amorphous Ge–As–Te–Se (39 at.% Ge, 28 at.% As, 18 at.% Te and 15 at.% Se) was studied in ML-r2SCAN with HSE06's shift (remark: a learned potential made the glass; this method failed a lab check), where its predicted Tauc gap equals 0.5 eV.

Within ML-r2SCAN with hybrid band edges, Tm0.9Al0.1O1.5/1L MoS2 (remark: a learned potential made the glass; this method failed a lab check; 4f levels left out) is found to have an electron barrier of 3.3 eV.

Within ML-r2SCAN meta-GGA, a neutral missing Ga atom in WMnGa intermetallic (P-62m, #189) (Ga-rich) is found to have a defect formation energy of 1.8 eV.

A neutral missing Fe atom in Li6FeO4 (lithium iron oxide) (P42/nmc, #137) (Fe-rich) was studied in ML-r2SCAN meta-GGA, where its defect formation energy equals 1.3 eV.

Within an ML model of a dielectric-dependent hybrid+SOC, β-Al0.5Ga1.5O3/β-Al0.75In0.25GaO3 on β-AlIn0.5Ga0.5O3(001) (remark: this method failed a lab check) is found to have a hole barrier from the first layer into the second of 0.1 eV.

Within ML-r2SCAN+rVV10, orthorhombic Au2O3(010) covered by orthorhombic FeSe2(001) (remark: this method failed a lab check) is found to have a work of separation of 2.1 J/m².

Within ML-r2SCAN+rVV10, a pair of Hg_Mg and Mg_Hg antisite defects in MgHg3Te4 (magnesium mercury telluride) (I-42m, #121) (charge: 0) is found to have an energy to exchange two nearby atoms of 0.0 eV.

Within an ML model of an optimally tuned hybrid with spin-orbit coupling, Ba3Cd3Co6Ru2Pb3O27 (P213, #198) is found to have a predicted band gap of 1.5 eV.

Within ML-r2SCAN meta-GGA, SiO2/HfO2 (amorphous, oxide dipole layer with Po/Ta = 75/25) (remark: a learned potential made the glass; this method failed a lab check; the HfO2 is largely crystalline) is found to have a threshold shift of -0.86 V.

CrSbTe (P213, #198) was studied in ML-r2SCAN+rVV10, where its bulk modulus equals 70 GPa.

amorphous Al86W7O7 at 2.475 g/cm³ was studied in ML-r2SCAN+rVV10 (remark: a learned potential made the glass), where its Young's modulus equals 122 GPa.

Pb2La5Ti2N6 (lead lanthanum titanium nitride) (P63/mmc, #194) was studied in ML-r2SCAN meta-GGA, where its predicted band gap equals 0.0 eV.

Within ML-r2SCAN meta-GGA, the (10-10) face of Sc5Ga3Ni intermetallic (P63/mcm, #193) is found to have a surface energy of 1.4 J/m².

hexagonal Tc(10-10) covered by cubic NaF(100) was studied in ML-r2SCAN+rVV10 (remark: this method failed a lab check), where its work of separation equals 0.7 J/m².

ErGa3 deposited on AlN(10-10) was studied in ML-r2SCAN meta-GGA, where its interface energy equals 1.5 J/m².

Within ML-r2SCAN meta-GGA, the (102) surface of GdBi2O4At (P4/mmm) is found to have an ionization potential of 5.1 eV.

A H interstitial in tantalum oxide nitride (P212121, #19) was studied in ML-DD-RSH-CAM (remark: further charges may be stable), where its transition level above valence band (+1/0) equals 3.3 eV.

Within ML-HSE06 hybrid DFT, Bi2CuSnO8 (bismuth copper tin oxide) (Cmmm, #65) is found to have a predicted band gap of 0.0 eV.

Within ML-DFT (PBEsol), the (001) surface of Ni5Cu4 (I4/mmm) is found to have a surface energy of 2.2 J/m².

Within ML-r2SCAN+rVV10, amorphous As40Ti31Te26Nb3 oxide (remark: a learned potential made the glass) is found to have a formation energy of -2.0 eV/atom.

Within ML-r2SCAN meta-GGA, Zr5AlRh2Au4 intermetallic (P63/mmc, #194) is found to have a predicted band gap of 0.0 eV.

Within ML-r2SCAN meta-GGA, Li7CaB2PC24 (P4, #75) is found to have a predicted band gap of 0.0 eV.

Within an ML model of a learned potential, amorphous Pt–Si–Se–S (10 at.% Pt, 17 at.% Si, 6 at.% Se and 67 at.% S) is found to have a density of 2.3 g/cm³.

Within ML-r2SCAN meta-GGA, the (131) face of Ta2YC3 (tantalum yttrium carbide) (C2/m, #12) is found to have a surface energy of 1.4 J/m².

Within ML-r2SCAN meta-GGA, Ni at infinite dilution in zirconium (P63/mmc, #194) is found to have a heat of solution from its element of 0.6 eV.

the BaTi0.5Hf0.5O3/KNbO3 heterojunction, strained to GdScO3 (001) was studied in an ML model of a dielectric-dependent hybrid+SOC (remark: this method failed a lab check), where its electron barrier from the first layer into the second equals -1.3 eV.

amorphous Sb–Se–S (49 at.% Sb, 28 at.% Se and 23 at.% S) was studied in ML-r2SCAN meta-GGA (remark: a learned potential made the glass), where its static dielectric constant equals 27.

RuGa3 intermetallic (I4/mmm, #139) was studied in ML-r2SCAN meta-GGA, where its shear modulus equals 66 GPa.

Y3In2Ga2 intermetallic (C2/m, #12) was studied in ML-r2SCAN meta-GGA, where its resistivity at 300 K equals 55 μΩ cm.

Y at infinite dilution in alpha-elemental tantalum was studied in ML-r2SCAN meta-GGA, where its heat of solution from its element equals 2.1 eV.

amorphous Hf76Y14Ta10 oxide was studied in ML-r2SCAN with HSE06's shift (remark: a learned potential made the glass; this method failed a lab check), where its predicted Tauc gap equals 5.2 eV.

Within ML-r2SCAN meta-GGA, Ag3PdF6 (silver palladium fluoride) (Fmmm, #69) is found to have a mean lattice thermal conductivity with one isotope of each element at 300 K by the Boltzmann equation in r2SCAN of 0.9 W/(m K).